According to ML-DFT-r2SCAN, OZrMo4 [F-43m] has a predicted E_gap of 0.00 eV.
At the ML-DFT-r2SCAN level, Gd2MgZrO6 [P21/c] shows a predicted E_gap of 4.74 eV.
At the ML-DFT-r2SCAN level, Y4W2InGe4 [C2/m] shows a predicted E_gap of 0.00 eV.
According to ML-DFT-r2SCAN, Ca4ZnGa [P4/mmm] has a predicted E_gap of 0.00 eV.
At the ML-DFT-r2SCAN level, YPd4Ge2 [P42/mnm] shows a predicted E_gap of 0.00 eV.
According to ML-r2SCAN+rVV10, AuCrS2 [R-3m] has a predicted E_gap of 1.25 eV.
At the ML-DFT-r2SCAN level, La12In3CuTe7 [P-1] shows a predicted E_gap of 0.00 eV.
At the ML-DFT-r2SCAN level, Zr8Sb4C7 [P-6m2] shows a predicted E_gap of 0.00 eV.